compound & space group & theory & remark & result \\
\hline
Ba$_{2}$Ag$_{4}$SbP$_{3}$ & P$\bar{4}$m2 & ML-r2SCAN & - & imaginary dielectric function ε$_{2}$ (interband only) at 0.75 eV 19 \\
CsRbLiAuSeS & Pbca & ML-r²SCAN+rVV10 & - & D$_{calc}$ 4.9 g/cm³ \\
TaIn$_{5}$Fe$_{2}$Cu$_{5}$Pd$_{6}$ & R3m & ML-r2SCAN & - & relative change in magnetic moment per unit volumetric strain, (dM/M)/(dV/V) 0.6 \\
Pt$_{3}$ZnAl$_{2}$ & P4/mmm & ML-r2SCAN & - & 450 nm reflectance 45 % \\
Zr$_{3}$Ge (110)/RbSmO$_{2}$ (10$\bar{1}$4), fit 2 & - & ML-r²SCAN+rVV10 with HSE06 band edges & this method failed a lab check; 4f levels left out & φ$_{Bp}$ 4.2 eV \\
RbAgTiF6 & P312 & ML-r²SCAN shifted to the HSE06 gap & - & RI (long-wavelength limit) 1.48 \\
Sr$_{2}$AcIrS$_{6}$ & C2/m & ML-r2SCAN & - & splitting between the top valence band and the next same-spin band 0.14 eV \\
LaRuPd$_{2}$Ga$_{4}$ & R$\bar{3}$m & ML-r2SCAN & - & D$_{calc}$ 8.6 g/cm³ \\
OsNi$_{2}$BaB & P4/mmm & ML-r2SCAN & - & best-axis ρλ 13 ×10⁻¹⁶ Ω m² \\
RbCr(SeO$_{4}$)$_{2}$ & P$\bar{3}$ & ML-r²SCAN+U shifted to the HSE06 gap & - & long-wavelength refractive-index anisotropy 0.013 \\
Ba(PF$_{6}$)$_{2}$ (barium hexafluorophosphate) & P1 & ML-r²SCAN+rVV10 shifted to the HSE06 gap & - & Abbe no. 124 \\
(01$\bar{1}$2) Ti$_{4}$Ge$_{2}$NO surface & R$\bar{3}$ & ML-r2SCAN & - & direction-averaged surface stress (tensile positive) 2.2 N/m \\
CdCl$_{2}$F$_{8}$ & C2/m & ML-r2SCAN & - & atomization energy per atom 2.1 eV per atom \\
LaFeH$_{5}$ & Cmcm & ML-r²SCAN shifted to the HSE06 gap & - & index of refraction n for 589 nm light 2.7 \\
K$_{2}$ScAg$_{15}$Os$_{7}$Br$_{48}$ & C2/c & ML-HSE06 & - & estimated fundamental gap including spin–orbit effects 1.1 eV \\
Rb3RhCl6 & C2/m & ML-r²SCAN+rVV10 & - & electron effective mass m$_{n}$* (density of states) 4 mₑ \\